Surrogate-model predictions

cubic Nb(110) grown on cubic NdZn(100)
functional: ML-r²SCAN+rVV10
W_sep: 2.94 J m-2

Ta-terminated tungsten carbide-type TaN(0001)/Tl(0001) interface
functional: ML-r²SCAN+rVV10
remark: this method has passed no lab check, and failed one on pairs that react
W_sep: 2.47 J m-2

cubic Ir(111) grown on orthorhombic CrB4(100)
functional: ML-r²SCAN+rVV10
W_sep: 4.78 J m-2

Pm-3m TmIn3(110) on Fm-3m Rh(100)
functional: ML-r²SCAN+rVV10
W_sep: 3.74 J m-2

tetragonal Nb4N5(001) grown on tetragonal OsAl2(001)
functional: ML-r²SCAN+rVV10
remark: this method failed a lab check: work of separation
W_sep: 2.36 J m-2

cubic YSe(100) grown on rhombohedral Al2O3(0001)
functional: ML-r²SCAN+rVV10
remark: this method failed a lab check: work of separation
W_sep: 1.37 J m-2

tetragonal Mo2N(001) grown on orthorhombic HfGe2(001)
functional: ML-r²SCAN+rVV10
W_sep: 2.66 J m-2

orthorhombic Nb5B6(010) grown on cubic Ca2Ta2O7(100)
functional: ML-r²SCAN+rVV10
remark: this method failed a lab check: work of separation
W_sep: 1.25 J m-2